Estimates, from a fitted model

Columns: ML-estimated formation enthalpy [eV per atom]; ML-estimated highest phonon frequency [cm⁻¹]; ML-estimated bulk modulus [gigapascals]; ML-estimated Debye temperature [kelvin]; ML-estimated atomic volume [Å^3]
La2CI2, -1.21 457 28.5 160 32.5
LaCo, -0.09 203 54 180 23.2
CrHg2, 0.07 172 60 160 19.40
CeO3, -2.86 773 128 380 13.18
Ho(KO)3, -2.35 491 48.4 300 20.0
CdP3, -0.15 465 59 280 20.5
Ni2P3, -0.40 450 144 480 13.40
HoBr2, -1.92 203 21.4 160 30.2
SnOs, 0.06 232 151 260 19.10
Na3YbSn8P6O26, -2.22 1108 38.4 310 15.56
YO3, -2.52 971 130 460 11.84
Li2BeI4, -1.12 449 14.8 140 31.3
K2CdCl4, -1.91 248 18.8 200 28.9
Ta5Ge3, -0.40 294 209 350 16.50
B2H3O9PPr2, -2.67 2412 88 440 10.62
Ca3GaClO4, -2.97 758 83 430 15.31
Ho2GaI3O12, -1.62 817 66 290 14.28
Dy2.79GeMg2.21, -0.49 245 55 270 25.3
FeAl3, -0.28 429 108 570 14.74
Co0.95Hf0.05Se2 (Pa-3, cubic), -0.46 278 91 330 17.03
ScFe (Pm-3m, cubic), -0.16 253 101 390 16.20
Zn6Ga3As7, -0.30 269 66 290 20.6
Tm2Si5Cd6O19, -2.62 967 136 420 12.21
RbNi13, 0.02 300 144 390 12.40
NaFeSe2, -0.73 274 26.7 190 24.5
Cu2GeS4, -0.37 402 65 290 18.86
Ba6PtO8 (Fm-3m, cubic), -2.54 481 85 280 18.67
Sr(HO)2, -2.01 3942 31.8 340 11.96
Ge2Re2O, -0.49 532 158 310 14.84
Ni3Tl, 0.07 248 140 250 13.32
Li1.31In0.69, -0.26 364 30.7 280 18.83
K2TiBr6 (Fm-3m, cubic), -1.69 269 14.8 150 31.1